Crystal & Symmetry & Method & Result \\
\hline
In$_2$Ge & P3m1 & ML-r²SCAN & intraband plasma frequency 6.69 eV \\
In$_3$GeW$_3$O$_{12}$ & P6$_3$/mcm & ML-r²SCAN & intraband plasma frequency 1.64 eV \\
MgCu$_5$ & Cmmm & ML-r²SCAN & intraband plasma frequency 8.35 eV \\
Ba4YZn & P4/mmm & ML-r²SCAN & intraband plasma frequency 1.96 eV \\
Ta$_4$Nb$_4$V & I4/mmm & ML-r²SCAN & intraband plasma frequency 5.15 eV \\
PdCu$_5$Au$_6$ & P$\bar{3}$m1 & ML-r²SCAN & intraband plasma frequency 7.36 eV \\
Zr$_2$IrPt$_8$ & C2/m & ML-r²SCAN & intraband plasma frequency 2.94 eV \\
Ga$_5$Si & I4/mcm & ML-r²SCAN & intraband plasma frequency 8.08 eV \\
YZr$_5$V$_2$RhO$_9$ & R$\bar{3}$m & ML-r²SCAN & intraband plasma frequency 2.12 eV \\
HfPd$_6$Ge & P4/mmm & ML-r²SCAN & intraband plasma frequency 2.66 eV \\
FeAgZn$_2$ & P4/mmm & ML-r²SCAN & intraband plasma frequency 5.16 eV \\
V3Re2Mo3W20 & P4/mmm & ML-r²SCAN & intraband plasma frequency 5.99 eV \\
ScPdAl & P$\bar{6}$2m & ML-r²SCAN & intraband plasma frequency 4.06 eV \\
Ca$_3$TiZn$_2$Mo$_{15}$Pt & Pm$\bar{3}$m & ML-r²SCAN & intraband plasma frequency 3.65 eV \\
CuNi3Se4 & P-4m2 & ML-r²SCAN & intraband plasma frequency 2.92 eV \\
Ca$_3$Mg$_3$Bi$_2$Sb$_2$As$_8$ & Cm & ML-r²SCAN, from the Fermi surface & average plasma frequency 1.40 eV \\